Estimates for ideal, clean interfaces

## R-3m B13C2(0001) on P63/mmc WS2(0001)
estimated r²SCAN+rVV10 results
remark: this method failed a lab check: work of separation
work per unit area to separate the interface into two free surfaces: 0.99 J/m²

## P-31c Ti3O(0001) on P63/mmc Mo2GaC(0001)
estimated r²SCAN+rVV10 results
work per unit area to separate the interface into two free surfaces: 5.73 J/m²

## LaPb$_{3}$(111) (Pm$\bar{3}$m) covered by Cu(110) (Fm$\bar{3}$m)
estimated r²SCAN+rVV10 results
work per unit area to separate the interface into two free surfaces: 2.04 J/m²

## C2/m TiO(201) on Immm V3B4(001)
estimated r²SCAN+rVV10 results
work per unit area to separate the interface into two free surfaces: 3.9 J/m²

## IrO$_{2}$(101) (P4$_{2}$/mnm) covered by RuO$_{2}$(101) (P4$_{2}$/mnm)
estimated r²SCAN+rVV10 results
work per unit area to separate the interface into two free surfaces: 4.34 J/m²

## LaS(100) (Fm$\bar{3}$m) covered by Ta(100) (Im$\bar{3}$m)
estimated r²SCAN+rVV10 results
work per unit area to separate the interface into two free surfaces: 1.86 J/m²

## I41/amd TiO2(101) on R-3m RbSmO2(10-14)
estimated r²SCAN+rVV10 results
work per unit area to separate the interface into two free surfaces: 1.11 J/m²

## Bi$_{2}$Se$_{3}$(0001) (R$\bar{3}$m) covered by MgCl$_{2}$(0001) (P$\bar{3}$m1)
estimated r²SCAN+rVV10 results
work per unit area to separate the interface into two free surfaces: 0.17 J/m²

## NbTe$_{2}$(20$\bar{1}$) (C2/m) covered by TaS$_{2}$(0001) (P6$_{3}$/mmc)
estimated r²SCAN+rVV10 results
work per unit area to separate the interface into two free surfaces: 0.35 J/m²

## Ag(001) in contact with cuprite-structured Cu$_{2}$O(111)
estimated r²SCAN+rVV10 results
remark: this method failed a lab check: a work of adhesion's change between two substrates
reversible work per unit area to separate the interface into two free surfaces: 1.68 J/m²

## Ce(111) on Si3N4(0001) (β-silicon nitride structure)
estimated r²SCAN+rVV10 results
remark: this method failed its lab check
reversible work per unit area to separate the interface into two free surfaces: 2.83 J/m²

## GaAs(111)A (F$\bar{4}$3m) covered by WS$_{2}$(0001) (P6$_{3}$/mmc)
estimated r²SCAN+rVV10 results
work per unit area to separate the interface into two free surfaces: 0.36 J/m²

## Ti$_{2}$InN(10$\bar{1}$0) (P6$_{3}$/mmc) covered by HfC(100) (Fm$\bar{3}$m)
estimated r²SCAN+rVV10 results
work per unit area to separate the interface into two free surfaces: 1.38 J/m²

## NbRh$_{3}$(110) (Pm$\bar{3}$m) covered by CrB$_{4}$(100) (Pnnm)
estimated r²SCAN+rVV10 results
work per unit area to separate the interface into two free surfaces: 5.44 J/m²

## CuInSe$_{2}$(101) (I$\bar{4}$2d) covered by SiTe$_{2}$(0001) (P$\bar{3}$m1)
estimated r²SCAN+rVV10 results
remark: this method failed a lab check: work of separation
work per unit area to separate the interface into two free surfaces: 0.31 J/m²

## Pm-3m HfRu(100) on Fm-3m CdF2(111)
estimated r²SCAN+rVV10 results
remark: this method failed a lab check: work of separation
work per unit area to separate the interface into two free surfaces: 3.04 J/m²